# Approximate values from a learned model for possibly hypothetical materials

[ML-DFT-r2SCAN] CsSiC3 in P-3m1 (remark: without LO-TO splitting): ω_max(Γ) = 1508 cm^-1
[ML-DFT-r2SCAN] PbLuO(AsO4) in C2/m, (11-1) face, from the bulk band edges: ionisation energy = 5.98 eV
[ML-DFT-r2SCAN] Ir in Fm-3m, dilute Al solute: solution energy relative to the elemental solute = -1.69 eV
[ML-DFT-r2SCAN] amorphous Si0.44Sr0.31Mg0.25O0.96N0.32 (remark: a learned potential made the glass): estimated band gap (tail states included) = 3.01 eV
[ML-r2SCAN+rVV10] NiAl(110) bonded to Si-terminated X1 oxyorthosilicate-type La2SiO5(010) (remark: this method failed a lab check): interfacial cleavage energy = 0.92 J/m^2
[ML-HSE06 + spin-orbit coupling] junction between In0.4375Al0.0625Ga0.5As and Al0.25Ga0.75As0.25Sb0.75 on InP(001) (remark: this method failed a lab check): conduction band lineup (Al0.25Ga0.75As0.25Sb0.75 measured from In0.4375Al0.0625Ga0.5As) = 0.77 eV
[ML-r2SCAN+rVV10] ML ZrS2 contacted by TiC(100): energy per unit area to separate the interface into unrelaxed slabs = 0.63 J/m^2
[ML-r2SCAN+rVV10 with HSE06 band edges] YCu5(10-10)/BaNb2O6(021) interface (remark: this method failed a lab check): n-type Schottky barrier = 0.20 eV
[ML-r2SCAN and r2SCAN+rVV10] Cs4ZnI6 in R-3c: electronic dielectric constant = 3.23
[ML-r2SCAN+rVV10] Rb2HfTe3 in C2/m: estimated band gap = 1.38 eV
[ML-DFT-HSE06] LiBa3Hf5Ta3O21 in Cmc21: estimated band gap = 4.80 eV
[ML-r2SCAN+rVV10 with HSE06 band edges] Pd(001) bonded to spinel-type ZnAl2O4(001): n-type Schottky barrier = 3.05 eV
[ML-DFT-r2SCAN] Sr2Al4Ga3Pd14 in R3m: unscreened plasma frequency = 3.53 eV
[ML-r2SCAN with HSE06 band edges] CuAl2/GaAs(110) interface (remark: this method failed a lab check): n-type Schottky barrier = 0.63 eV
[an ML model of a dielectric-dependent hybrid + spin-orbit coupling] junction between β-Al0.5In0.25Ga1.25O3 and β-Al1.25In0.25Ga0.5O3 on β-Al1.25Ga0.75O3(010) (remark: this method failed a lab check): valence band lineup (β-Al0.5In0.25Ga1.25O3 measured from β-Al1.25In0.25Ga0.5O3) = 0.29 eV
[ML-r2SCAN+rVV10] amorphous As31Sb46S23 (remark: a learned potential made the glass): per-atom formation energy = 0.02 eV atom⁻¹